Machine-learning estimates, not calculations

Calculations on Fd-3m C(100) on Pnma CaH2(001) with ML-r2SCAN+rVV10 yield an interfacial work of separation of 2.75 J m-2.
Calculations on a cubic SrPd2 (100)/tetragonal MoSi2 (110) stack with ML-r2SCAN+rVV10 yield an interfacial work of separation of 2.73 J m-2.
With ML-r2SCAN+rVV10, we obtain for P63mc MoN(11-20) on Pm-3m ZrRh3(111) an interfacial work of separation of 4.36 J m-2.
Calculations on a tetragonal ZrH2 (101)/tetragonal Ta5Ge3 (101) stack with ML-r2SCAN+rVV10 yield an interfacial work of separation of 2.69 J m-2.
Calculations on Fm-3m Cu(111) on I4/mmm Sr4P2O(101) with ML-r2SCAN+rVV10 (remark: this method failed a lab check: work of separation) yield an interfacial work of separation of 1.47 J m-2.
With ML-r2SCAN+rVV10, we obtain for an orthorhombic CaBr2 (010)/cubic KBr (100) stack an interfacial work of separation of 0.15 J m-2.
With ML-r2SCAN+rVV10, we obtain for Fd-3m Pd13Te3(111) on Pa-3 RuTe2(111) (remark: this method failed a lab check: work of separation) an interfacial work of separation of 2.55 J m-2.
With ML-r2SCAN+rVV10, we obtain for a hexagonal MnTe (10-10)/rhombohedral Sr2NBr (0001) stack an interfacial work of separation of 0.82 J m-2.
Calculations on a hexagonal WS2 (0001)/cubic PbSe (111) stack with ML-r2SCAN+rVV10 yield an interfacial work of separation of 0.28 J m-2.
Calculations on a cubic TiRe (111)/trigonal Sm2O2Se (01-11) stack with ML-r2SCAN+rVV10 (remark: this method failed a lab check: work of separation) yield an interfacial work of separation of 2.13 J m-2.
Calculations on I41/amd YVO4(100) on Pnma Ca2GeO4(101) with ML-r2SCAN+rVV10 yield an interfacial work of separation of 1.24 J m-2.
With ML-r2SCAN+rVV10, we obtain for a tetragonal Nb3Si2 (100)/cubic YN (100) stack (remark: this method failed a lab check: work of separation) an interfacial work of separation of 2.48 J m-2.
With ML-r2SCAN+rVV10, we obtain for a tetragonal MgSiAs2 (110)/hexagonal MnTe (10-10) stack an interfacial work of separation of 0.56 J m-2.
With ML-r2SCAN+rVV10, we obtain for an orthorhombic PbZrO3 (001)/tetragonal ZnIn2Te4 (100) stack an interfacial work of separation of 0.42 J m-2.
Calculations on a cubic Ni (110)/monoclinic PbTi3O7 (100) stack with ML-r2SCAN+rVV10 (remark: this method failed a lab check: work of separation) yield an interfacial work of separation of 1.25 J m-2.
With ML-r2SCAN+rVV10, we obtain for P63/mmc LiO(10-12) on F-43m AlP(110) an interfacial work of separation of 2.68 J m-2.